| formula | symmetry | case | theory | result |
|---|---|---|---|---|
| Tc5Cs5Po8S12 | P-1 | - | ML-r²SCAN shifted to the HSE06 gap | optical anisotropy Δn in the long-wavelength limit 0.26 |
| Pd4Rh5W | P4/mmm | - | ML-r²SCAN | average elastic wave velocity vm 3.0 km s⁻¹ |
| ClO2SbF6 | P2/c | - | ML-r²SCAN+rVV10 shifted to the HSE06 gap | direct absorption onset at α = 10 μm⁻¹ 4.3 eV |
| HgHf3Te6 | R3m | - | ML-HSE06 | predicted energy gap including spin-orbit interaction 0.0 eV |
| K2As2S6 | Immm | - | ML-r²SCAN+rVV10 and r²SCAN | intensity of the strongest IR band 467 km/mol |
| Bi(0001) on BN(110) (zinc blende structure) | - | - | ML-r²SCAN+rVV10 | equilibrium interface separation deq 3.0 Å |
| Pd6Ag9Ga5Ca10 | Pmm2 | - | ML-r²SCAN | g(EF) 0.43 per eV per atom |
| Ga6Tl7Mg14Nd12Ge12 | P4mm | - | ML-r²SCAN | cohesive energy per atom 3.5 eV atom⁻¹ |
| In0.5Ga0.5As/AlAs0.25P0.75 heterostructure (substrate: InAs(001)) | - | - | ML-HSE06 + spin-orbit coupling | predicted band gap of In0.5Ga0.5As 0.31 eV |
| Mg5Rh6Ge | Immm | - | ML-r²SCAN | C13 88 GPa |
| Al3NiSc3Ge2 | P-62m | - | ML-r²SCAN | C13 66 GPa |
| Mo2GdRbO8 | P-1 | - | ML-r²SCAN shifted to the HSE06 gap | double refraction for 589 nm light 0.05 |
| GaMg | Pmma | - | ML-r²SCAN | absorption cross section per unit volume of a small sphere in water from 400 to 700 nm 6.6 μm²/μm³ |
| PrBaGe2O5 | P4/mmm | - | ML-r²SCAN+U | lowest plasmon frequency 2 eV |
| Bi3La4S | P2/c | - | ML-r²SCAN+rVV10 | ρ 7.6 g/cc |
| WZnMg2N4 | I-42m | - | ML-r²SCAN | maximum clamped-film piezoelectric constant e31,f 0.4 C/m² |
| C12H13NO5 | P-1 | - | ML-r²SCAN+rVV10 shifted to the HSE06 gap | Abbe number 15 |
| La4Nb2Rh3 | C2/m | - | ML-r²SCAN | C66 22 GPa |
| Ni3CuFe4Al3Pa9 | C2 | - | ML-r²SCAN | imaginary part of the dielectric function at 633 nm 30 |
| CuRhBa6 | R-3 | - | ML-r²SCAN | ωp,max 1.9 eV |
| C10H30N4NiO6 | P-1 | - | ML-r²SCAN+rVV10 | magnetic ordering temperature in the mean-field approximation 7 K |
| Au10La7Sr3 | R-3m | - | ML-r²SCAN | bulk modulus −V(∂P/∂V) 56 GPa |
| ZnH2 | I41/acd | - | ML-r²SCAN+rVV10 shifted to the HSE06 gap | long-wavelength limit of the optical refractive index n∞ 2.0 |
| MgRbF3 | Pm-3m | T = 300 K | ML-r²SCAN | four-phonon share of heat-carrying phonon scattering in per cent 10 |